Machine-learning estimates, not calculations

* 2H-MoS2, Ta_Mo-O_i complex: ML-predicted HSE06 complex binding energy for total charge -1 0.11 eV